Machine-learning estimates for known or invented materials

At the ML-HSE06 with spin–orbit coupling level, In0.5Ga0.5P/Al0.75Ga0.25P on GaP(001) (remark: this method failed a lab check) shows an electron barrier from the first layer into the second of -0.27 eV.
At the ML-HSE06 with spin–orbit coupling level, AlP$_{1-x}$Sb$_{x}$ (x = 0.25)/In$_{x}$Al$_{1-x}$P (x = 0.125) on a (001) GaAs substrate (remark: this method failed a lab check) shows an electron barrier from the first layer into the second of -0.10 eV.